At the ML-DFT-r2SCAN level, hexagonal Y3IrMg2 (space group P63/mmc) shows a largest principal plasma frequency of 2.78 eV.
According to ML-DFT-r2SCAN, hexagonal Nb2ZnC (space group P63/mmc) has a largest principal plasma frequency of 2.63 eV.